Surrogate-model predictions

Cmcm Fe3Al2Si4 (010)/Pm-3m PdCu3 (110) interface by ML-estimated r2SCAN+rVV10 -> interface separation energy 4.02 J/m²
Fm-3m Co(100) on I-42d CaGeN2(110) by ML-estimated r2SCAN+rVV10 (remark: this method failed a lab check: work of separation) -> interface separation energy 2.1 J/m²
R32 Ni3S2 (10-11)/Fm-3m Co2MnAl (111) interface by ML-estimated r2SCAN+rVV10 -> interface separation energy 3.07 J/m²
P6/mmm SrAg5(10-10) on I41/a BaMoO4(101) by ML-estimated r2SCAN+rVV10 (remark: this method failed a lab check: work of separation) -> interface separation energy 0.84 J/m²
Cmcm BaPd (010)/P4/nmm LaOF (100) interface by ML-estimated r2SCAN+rVV10 (remark: this method failed a lab check: work of separation) -> interface separation energy 0.57 J/m²
Ce (001) in contact with B-terminated rhombohedral MoB2-structured MoB2 (0001) by ML-estimated r2SCAN+rVV10 (remark: this method has passed no lab check, and failed one on pairs that react) -> work of interfacial separation per unit area 4.17 J/m²
P41212 SiO2(001) on P-3m1 MgBe2N2(0001) by ML-estimated r2SCAN+rVV10 -> interface separation energy 1.92 J/m²
P-62m Pt2Ge (11-21)/Cmc2_1 Ge2ON2 (100) interface by ML-estimated r2SCAN+rVV10 (remark: this method failed a lab check: work of separation) -> interface separation energy 2.24 J/m²